- KCuTe2 [P4/nmm]: ML-r2SCAN meta-GGA highest plasma frequency 4.9 eV
- RbCa2Nb3Te6 [P4/mcc]: ML-r2SCAN+rVV10 highest plasma frequency 2.2 eV
- Ca15Y5VZn3Ga2Pd6 [I4/mmm]: ML-r2SCAN meta-GGA highest plasma frequency 2.1 eV
- ScAgMg2 [P4/mmm]: ML-r2SCAN meta-GGA highest plasma frequency 5.2 eV
- Ba5InAl5 [Pc]: ML-r2SCAN meta-GGA highest plasma frequency 1.8 eV
- Y5Te [Cm]: ML-r2SCAN meta-GGA highest plasma frequency 1.8 eV
- ScZr4VGe4 [C2]: ML-r2SCAN meta-GGA highest plasma frequency 2.0 eV
- La2Ag3Pd [Pmm2]: ML-r2SCAN meta-GGA highest plasma frequency 4.5 eV
- Ni2PdBi4 [C2/m]: ML-r2SCAN meta-GGA highest plasma frequency 5.8 eV
- Bi4HfZn5 [P4/mmm]: ML-r2SCAN meta-GGA highest plasma frequency 5.3 eV
- Ba4In28Ga21Cu3Pd8 [P2_12_12_1]: ML-r2SCAN meta-GGA highest plasma frequency 4.5 eV
- Cu2InSn2 [P4/nmm]: ML-r2SCAN meta-GGA highest plasma frequency 7.2 eV
- Ga2TaCu9 [R-3m]: ML-r2SCAN meta-GGA highest plasma frequency 4.2 eV
- Ca2InSbGa [P2_1/m]: ML-r2SCAN+rVV10 highest plasma frequency 4.4 eV
- YIn [Pmma]: ML-r2SCAN meta-GGA highest plasma frequency 3.6 eV
- CaAu14Ga [P4/mmm]: ML-r2SCAN meta-GGA highest plasma frequency 6.0 eV
- Y2ThPtSi4 [Amm2]: ML-r2SCAN meta-GGA highest plasma frequency 3.6 eV
- Sc2Ti5CuBi [Ccce]: ML-r2SCAN meta-GGA highest plasma frequency 2.2 eV
- Ba2Ir4ZnSn3 [P-4m2]: ML-r2SCAN meta-GGA highest plasma frequency 3.7 eV
- Mg2ScGa4 [I4/mmm]: ML-r2SCAN meta-GGA highest plasma frequency 5.6 eV
- Rh4OGa5 [P4/mmm]: ML-r2SCAN meta-GGA highest plasma frequency 4.8 eV
- Cr5B2V [I4/mcm]: ML-r2SCAN meta-GGA highest plasma frequency 3.6 eV
- La8Zn2Ge [C2/m]: ML-r2SCAN meta-GGA highest plasma frequency 2.5 eV
- Y2PuAg2Ge5 [Cccm]: ML-r2SCAN meta-GGA highest plasma frequency 2.9 eV
- PuZrC2 [Pnma]: ML-r2SCAN meta-GGA highest plasma frequency 1.6 eV
- FePt12Zn3 [P4/mmm]: ML-r2SCAN meta-GGA highest plasma frequency 5.2 eV
- ZrMnC [I-42d]: ML-r2SCAN meta-GGA highest plasma frequency 2.4 eV
- Pd8CuZn2 [P-3]: ML-r2SCAN meta-GGA highest plasma frequency 3.6 eV
- PrAgAs [P6_3/mmc]: ML-r2SCAN meta-GGA highest plasma frequency 3.0 eV
- WRh8Sc2 [P-1]: ML-r2SCAN meta-GGA highest plasma frequency 3.4 eV
- Mg2Ir5InB2 [P4/mbm]: ML-r2SCAN meta-GGA highest plasma frequency 5.9 eV
- Sc2PtSb3 [Fmmm]: ML-r2SCAN meta-GGA highest plasma frequency 3.8 eV